Estimates for ideal, clean interfaces

ML-estimated r2SCAN+rVV10 run on Ga (001)/Ge (111) interface (remark: this method failed a lab check: work of separation) finished: work of separation = 1.5 J/m²
ML-estimated r2SCAN+rVV10 run on TiH2 (101)/TaSi2 (10-10) interface finished: work of separation = 2.5 J/m²
ML-estimated r2SCAN+rVV10 run on PtCoO2 (11-20)/FeCo (110) interface finished: work of separation = 3 J/m²
ML-estimated r2SCAN+rVV10 run on In (110)/CaWO4 (101) interface (remark: this method failed a lab check: work of separation) finished: work of separation = 0.4 J/m²
ML-estimated r2SCAN+rVV10 run on B6P (0001)/hexagonal MoTe2 (0001) interface finished: work of separation = 0.8 J/m²
ML-estimated r2SCAN+rVV10 run on WC (11-20)/K (111) interface finished: work of separation = 1.2 J/m²
ML-estimated r2SCAN+rVV10 run on Cr5B3 (112)/CaUO4 (01-12) interface (remark: this method failed a lab check: work of separation) finished: work of separation = 2.8 J/m²
ML-estimated r2SCAN+rVV10 run on P-3m1 Ta2C(01-11) on I-42d AgGaTe2(110) (remark: this method failed a lab check: work of separation) finished: work of separation = 1.6 J/m²
ML-estimated r2SCAN+rVV10 run on P-3m1 SiTe2(0001) on P63/mmc BaAgP(10-10) (remark: this method failed a lab check: work of separation) finished: work of separation = 0.6 J/m²
ML-estimated r2SCAN+rVV10 run on Nb3Si2 (111)/TlF3 (010) interface (remark: this method failed a lab check: work of separation) finished: work of separation = 5.1 J/m²
ML-estimated r2SCAN+rVV10 run on B-terminated aluminium diboride-structured MgB2 (0001)/TiAl (101) interface (remark: this method has passed no lab check, and failed one on pairs that react) finished: work of separation = 5.4 J/m²
ML-estimated r2SCAN+rVV10 run on TaO2 (100)/TiTe2 (0001) interface finished: work of separation = 0.3 J/m²
ML-estimated r2SCAN+rVV10 run on Na2O (111)/InSe (0001) [P-6m2] interface finished: work of separation = 0.3 J/m²
ML-estimated r2SCAN+rVV10 run on Co2B (211)/K (100) interface finished: work of separation = 1.4 J/m²
ML-estimated r2SCAN+rVV10 run on Hf3AlN (001)/LaPd3 (110) interface finished: work of separation = 3.8 J/m²
ML-estimated r2SCAN+rVV10 run on P63/mmc Mg(10-10) on Fd-3m NdMg2(100) finished: work of separation = 1.6 J/m²
ML-estimated r2SCAN+rVV10 run on Zr5Te4 (110)/α-W (111) interface finished: work of separation = 2.1 J/m²
ML-estimated r2SCAN+rVV10 run on Ca (110)/As (0001) interface finished: work of separation = 2 J/m²
ML-estimated r2SCAN+rVV10 run on MnP-structured PtSi (011)/NiAl (110) interface (remark: this method has passed no lab check, and failed one on pairs that react) finished: work of separation = 2.4 J/m²
ML-estimated r2SCAN+rVV10 run on InGaP2 (100) [zincblende (110)]/Rb2S5 (001) interface finished: work of separation = 0.3 J/m²
ML-estimated r2SCAN+rVV10 run on Fm-3m ThP(100) on P-43n Ag3PO4(100) (remark: this method failed a lab check: work of separation) finished: work of separation = 2.3 J/m²
ML-estimated r2SCAN+rVV10 run on HfTe5 (010)/ScTe (10-10) interface finished: work of separation = 0.5 J/m²
ML-estimated r2SCAN+rVV10 run on Mn5Si3-structured Ti5Si3 (10−10)/Pt (111) interface (remark: this method has passed no lab check, and failed one on pairs that react) finished: work of separation = 5.3 J/m²
ML-estimated r2SCAN+rVV10 run on V (110)/Sr3SiO (100) interface (remark: this method failed a lab check: work of separation) finished: work of separation = 1.5 J/m²
ML-estimated r2SCAN+rVV10 run on I4/mcm Hf2Ge(112) on P21/m HfSe3(001) (remark: this method failed a lab check: work of separation) finished: work of separation = 1.8 J/m²
ML-estimated r2SCAN+rVV10 run on tetragonal MoO2 (101)/TiRe (110) interface finished: work of separation = 3.9 J/m²
ML-estimated r2SCAN+rVV10 run on ZrB12 (110)/Li2Se (110) interface (remark: this method failed a lab check: work of separation) finished: work of separation = 1.4 J/m²
ML-estimated r2SCAN+rVV10 run on Dy (0001)/La4Ti3O12 (01-12) interface (remark: this method failed a lab check: work of separation) finished: work of separation = 2 J/m²
ML-estimated r2SCAN+rVV10 run on Fm-3m Au(100) on I4/mcm Ta2B(001) finished: work of separation = 4.4 J/m²
ML-estimated r2SCAN+rVV10 run on Mo (110)/Ta5Si3 (211) interface finished: work of separation = 4.8 J/m²
ML-estimated r2SCAN+rVV10 run on Hf5Ge3 (10-10)/cubic LaAlO3 (110) interface (remark: this method failed a lab check: work of separation) finished: work of separation = 2.7 J/m²
ML-estimated r2SCAN+rVV10 run on Mo2N (100)/NbP (103) interface finished: work of separation = 3 J/m²